tetragonal Sr₃MnIn₄ (P4/mmm, no. 123)
functional: ML-r2SCAN
reflectance at a wavelength of 450 nm: 56.9 %

hexagonal hafnium tribromide (P6₃/mcm, no. 193)
functional: ML-r²SCAN+rVV10
reflectance at a wavelength of 450 nm: 13.4 %

tetragonal Y₂GaAlC (P4/mmm, no. 123)
functional: ML-r2SCAN
reflectance at a wavelength of 450 nm: 54.6 %

ZrY2Mg6 (Immm)
functional: ML-r2SCAN
reflectance at a wavelength of 450 nm: 58.3 %

AuPtSb (P-6m2)
functional: ML-r²SCAN+rVV10
reflectance at a wavelength of 450 nm: 56.3 %

Y2Ti2Mn6SbAs4 (Pm)
functional: ML-r2SCAN
reflectance at a wavelength of 450 nm: 43.5 %

monoclinic MgPd₈Au₂ (C2/m, no. 12)
functional: ML-r2SCAN
reflectance at a wavelength of 450 nm: 58.1 %

orthorhombic Ta₂Nb₃AlB₉ (Fmmm, no. 69)
functional: ML-r2SCAN
reflectance at a wavelength of 450 nm: 51.6 %

tetragonal SrCaPt₂In (I-4m2, no. 119)
functional: ML-r2SCAN
reflectance at a wavelength of 450 nm: 42.0 %

tetragonal Mg₂SnGe₂ (P4/mbm, no. 127)
functional: ML-r2SCAN
reflectance at a wavelength of 450 nm: 65.5 %

rhombohedral La₃RhIr₈ (R3m, no. 160)
functional: ML-r2SCAN
reflectance at a wavelength of 450 nm: 59.3 %

monoclinic FeCoAs₂ (P2₁/m, no. 11)
functional: ML-r2SCAN
reflectance at a wavelength of 450 nm: 45.0 %

Mg2FeBi (P4/mmm)
functional: ML-r2SCAN
reflectance at a wavelength of 450 nm: 60.2 %

cubic LaZr₂N₄ (Fd-3m, no. 227)
functional: ML-r2SCAN
reflectance at a wavelength of 450 nm: 24.5 %

monoclinic La₈CuSn₂ (C2/m, no. 12)
functional: ML-r2SCAN
reflectance at a wavelength of 450 nm: 53.9 %

monoclinic La₃Nb₂Pd₉Rh₆ (P2, no. 3)
functional: ML-r2SCAN
reflectance at a wavelength of 450 nm: 55.7 %

trigonal Rb₃Ag₂PbF₉ (P-3m1, no. 164)
functional: ML-r²SCAN+rVV10
reflectance at a wavelength of 450 nm: 5.0 %

hexagonal Sc₃SnB₂ (P6₃/mmc, no. 194)
functional: ML-r2SCAN
reflectance at a wavelength of 450 nm: 44.2 %

orthorhombic ordered Ba₀.₅Sr₀.₅La₂Te₃ (Immm, no. 71)
functional: ML-r²SCAN+rVV10
reflectance at a wavelength of 450 nm: 16.3 %

orthorhombic ordered In₁.₅Al₁.₅Mn (Immm, no. 71)
functional: ML-r2SCAN
reflectance at a wavelength of 450 nm: 66.4 %

Ca2Pd2In (Fdd2)
functional: ML-r2SCAN
reflectance at a wavelength of 450 nm: 47.1 %

Sc4In4Co7Pd (R3m)
functional: ML-r2SCAN
reflectance at a wavelength of 450 nm: 48.2 %

tetragonal LaRhIrSi₂ (I-4m2, no. 119)
functional: ML-r2SCAN
reflectance at a wavelength of 450 nm: 42.5 %

orthorhombic ordered LaMgZn₀.₅Cd₂.₅In₄Ge₂ (Cmmm, no. 65)
functional: ML-r2SCAN
reflectance at a wavelength of 450 nm: 70.5 %